Machine-learning estimates for real and hypothetical materials (not first-principles results)

At the ML-DFT (r2SCAN) level, ZnMn2Se4 (Fd-3m) shows a plasma energy ħω_p of 2.33 eV.

At the ML-r²SCAN+rVV10 level, the (0001) face of tin diselenide (SnSe2) (P-3m1, No. 164) shows a surface formation energy of 0.15 J m-2.

According to ML-hybrid DFT (HSE06), BaLiGdAl4GeTe10 (C2) has a predicted E_gap of 2.14 eV.

According to ML-DFT (r2SCAN), the V-Zr-Ta-Cu compound V2ZrTaCu8 (P3m1, No. 156) has a plasma energy ħω_p of 2.60 eV.

At the ML model of a dielectric-dependent hybrid with spin–orbit coupling level, β-Al0.25Ga1.75O3/β-Al1.25In0.25Ga0.5O3 on β-In0.25Ga1.75O3(010) (remark: this method failed a lab check) shows a conduction band offset ΔEc (positive if lower in β-Al0.25Ga1.75O3) of 0.52 eV.

At the ML-HSE06 with spin–orbit coupling level, Al0.5Ga0.5As/In0.375Al0.375Ga0.25P on GaAs(001) (remark: this method failed a lab check) shows a conduction band offset ΔEc (positive if lower in Al0.5Ga0.5As) of -0.23 eV.

At the ML-DFT (r2SCAN) level, the (01-15) surface of Ba2CaCo6S12 (R-3) shows a valence band maximum below the vacuum level of 4.78 eV.

According to ML-DFT (r2SCAN), Ta8SbSe (Pmm2, No. 25) has a bulk modulus K of 128 GPa.

According to ML-r²SCAN+rVV10, amorphous 48.5Al2O3-48.5HfO2-3Ta2O5 (mol%) (remark: a learned potential made the glass) has a gravimetric density of 5.91 g/cc.

At the ML-r²SCAN+rVV10 with HSE06 band edges level, a Li atom occupying a Zn lattice site in cadmium zinc telluride CdZnTe2 (P3m1, No. 156) (in the growth regime where the defect forms most readily) (remark: further charges may be stable) shows a defect formation enthalpy with the Fermi energy at midgap of -0.15 eV.

According to ML-r²SCAN+rVV10, amorphous Si55Zn19Zr16Al10 oxide (remark: a learned potential made the glass) has a tensile modulus of 79 GPa.

According to ML-DFT (r2SCAN), the (01-15) face of scandium niobium sulfide Sc4NbS8 (R-3m, No. 166) has a work function Φ of 4.98 eV.

At the ML-r²SCAN+rVV10 with HSE06 band edges level, the cubic GeTe(100)/tetragonal CdZnTe2(100) [zincblende (110)] heterojunction shows a valence band offset ΔEv (positive if lower in CdZnTe2) of 0.81 eV.

At the ML-DFT (r2SCAN) level, Ti2CrNiAg2C2 (R3m, No. 160) shows a shear elastic modulus of 71 GPa.

At the ML-hybrid DFT (HSE06) level, a Fe atom occupying an Al lattice site in Cu2Al2TeS3 (C2, No. 5) (remark: further charges may be stable) shows a (0/-1) defect level above the top of the valence band of 0.77 eV.

According to ML-DFT (r2SCAN), AgRuO4F (C2/m, No. 12) has a conduction-band effective mass of 2.8 m0.

At the ML-DFT (r2SCAN) level, CaLaO(BO3) (Pnma, No. 62) (remark: without LO-TO splitting) shows a top zone-centre optical mode of 1317 1/cm.

According to ML-r²SCAN+rVV10 with HSE06 band edges, the trigonal CdAs2O6(10-11)/hexagonal ZnO(10-10) heterojunction has a valence band offset ΔEv (positive if lower in ZnO) of -1.51 eV.

At the ML-r²SCAN with HSE06's shift level, amorphous Ta0.94La0.06O1.775N0.444 (remark: a learned potential made the glass; this method failed a lab check) shows a predicted E_Tauc of 3.73 eV.

According to ML-DFT (r2SCAN), PtF4 (P21/c) has a low-frequency dielectric constant of 4.87.

At the ML-hybrid DFT (HSE06) level, an In-on-Hg antisite defect in mercury indium yttrium oxide HgInYO4 (Cmcm, No. 63) (remark: further charges may be stable) shows a (+1/0) defect level above the top of the valence band of 2.26 eV.

At the ML-HSE06 with spin–orbit coupling level, the junction between AlAs1−xPx (x = 0.1875) and HgxMg1−xSe (x = 0.3125) grown on InP(001) (remark: this method failed a lab check) shows a valence band offset ΔEv (positive if lower in Hg0.3125Mg0.6875Se) of 0.70 eV.

According to ML-r²SCAN+D4, scandium(III) telluride (Sc2Te3) (Pnma, No. 62) has a formation energy from the elements of -1.38 eV/atom.

At the ML-r²SCAN+U+rVV10 level, the Cr3Ge2O7I3(0001) surface (R3m, No. 160) shows a surface formation energy of 0.12 J m-2.

According to ML-DFT (r2SCAN), CsNa6LiMg2H12 (P-1) has a conduction-band effective mass of 0.59 m0.

According to ML-r²SCAN+rVV10, amorphous Zr0.47Al0.31Hf0.11Y0.11O0.583N0.805 (remark: a learned potential made the glass) has a formation energy per atom (E_form) of -2.37 eV/atom.

At the ML-r²SCAN+U level, the manganese vanadium oxide Mn4VO10 (P4_2/mnm, No. 136) shows a shear elastic modulus of 126 GPa.

According to ML-r²SCAN+rVV10, amorphous Ti65Mg29B6 oxide (remark: a learned potential made the glass) has a tensile modulus of 120 GPa.

According to ML-hybrid DFT (HSE06), H at an interstitial site in Ga2SbSe4 (P4/nnc, No. 126) (remark: further charges may be stable) has a (+1/0) defect level above the top of the valence band of 1.28 eV.

At the ML-DFT (r2SCAN) level, La5BSe4 (I4/m) shows a ρ(300 K) of 36.9 μΩ cm.

According to ML-DFT (r2SCAN), RbLi3Hf2Mo2O12 (P-1, No. 2) has a shear elastic modulus of 24.1 GPa.

According to ML-DFT (r2SCAN), the Ag2HgGeTe2S2(113) surface (Fmm2, No. 42) has a surface formation energy of 0.27 J m-2.